Predictions of a model fitted to DFT for real and hypothetical materials (not calculations)

With ML-r²SCAN+rVV10, we obtain for GeMg4S5 [P3m1] (temperature: 300) a mean lattice thermal conductivity with one isotope of each element at 300 K by the Boltzmann equation in r2SCAN of 5.4 W/(m K).
With ML-DFT-r2SCAN, we obtain for CNp2O14Tl4 [Cm] (300 K) an isotopically pure lattice thermal conductivity of 0.90 W/(m K).
With ML-DFT-r2SCAN, we obtain for SrGa4Sb4Se [Pmmm] (temperature: 300) a mean lattice thermal conductivity with one isotope of each element at 300 K by the Boltzmann equation in r2SCAN of 3.8 W/(m K).
Calculations on Mo2O6Th [Pnma] (300 K) with ML-r²SCAN+U yield an isotopically pure lattice thermal conductivity of 6.6 W/(m K).
With ML-DFT-r2SCAN, we obtain for La2NiO5 [C2/m] a mean lattice thermal conductivity with one isotope of each element at 300 K by the Boltzmann equation in r2SCAN of 4.9 W/(m K).
Calculations on Cs2Po2Zn [Ibam] with ML-r²SCAN+rVV10 yield a mean lattice thermal conductivity with one isotope of each element at 300 K by the Boltzmann equation in r2SCAN of 0.65 W/(m K).
Calculations on BiFPbS2 [P4/nmm] (300 K) with ML-r²SCAN+rVV10 yield an isotopically pure lattice thermal conductivity of 1.83 W/(m K).
With ML-DFT-r2SCAN, we obtain for N3O2PSrY2 [Fmm2] (300 K) an isotopically pure lattice thermal conductivity of 4.4 W/(m K).
With ML-r²SCAN+rVV10, we obtain for Ba6RbS2Se8 [C2] a mean lattice thermal conductivity with one isotope of each element at 300 K by the Boltzmann equation in r2SCAN of 0.82 W/(m K).
With ML-DFT-r2SCAN, we obtain for chromium dinitride [P6_3/mmc] a mean lattice thermal conductivity with one isotope of each element at 300 K by the Boltzmann equation in r2SCAN of 196 W/(m K).
Calculations on AgGeNd3Te7 [P6_3] (300 K) with ML-r²SCAN+rVV10 yield an isotopically pure lattice thermal conductivity of 1.04 W/(m K).
With ML-DFT-r2SCAN, we obtain for K4O10U3 [I4/mmm] (300 K) an isotopically pure lattice thermal conductivity of 3.5 W/(m K).
With ML-r²SCAN+U, we obtain for Al2Co3Ge3O12 [Ia-3d] (300 K) an isotopically pure lattice thermal conductivity of 1.73 W/(m K).
Calculations on K4P4ReS12Sc4Si3 [P-1] (300 K) with ML-r²SCAN+rVV10 yield an isotopically pure lattice thermal conductivity of 1.20 W/(m K).
With ML-r²SCAN+rVV10, we obtain for Sr4PTe2I [Pmn21] (temperature: 300) a mean lattice thermal conductivity with one isotope of each element at 300 K by the Boltzmann equation in r2SCAN of 1.14 W/(m K).
Calculations on CuO2Pb [R-3m] (300 K) with ML-DFT-r2SCAN yield an isotopically pure lattice thermal conductivity of 5.4 W/(m K).
With ML-r²SCAN+rVV10, we obtain for Zr2CdHgSe6 [Pmn21] (at 300 K) an isotopically pure lattice thermal conductivity of 0.91 W/(m K).
Calculations on La3LiS7Sn [P6_3] (300 K) with ML-DFT-r2SCAN yield an isotopically pure lattice thermal conductivity of 1.75 W/(m K).
With ML-r²SCAN+rVV10, we obtain for KMg2Na3S8Si2 [P222] (300 K) an isotopically pure lattice thermal conductivity of 0.77 W/(m K).
With ML-DFT-r2SCAN, we obtain for Fe2GeP4Si [P1] (300 K) an isotopically pure lattice thermal conductivity of 35 W/(m K).
Calculations on HfO5Y2 [Pnma] (300 K) with ML-DFT-r2SCAN yield an isotopically pure lattice thermal conductivity of 6.6 W/(m K).
Calculations on BaEr2O5Pt [Pnma] (temperature: 300) with ML-DFT-r2SCAN yield a mean lattice thermal conductivity with one isotope of each element at 300 K by the Boltzmann equation in r2SCAN of 1.99 W/(m K).
Calculations on Hg10O2S3Se10Zn5 [Fddd] with ML-r²SCAN+rVV10 yield a mean lattice thermal conductivity with one isotope of each element at 300 K by the Boltzmann equation in r2SCAN of 0.42 W/(m K).
With ML-r²SCAN+rVV10, we obtain for Np3S8Tl4Y [R-3m] (300 K) an isotopically pure lattice thermal conductivity of 1.20 W/(m K).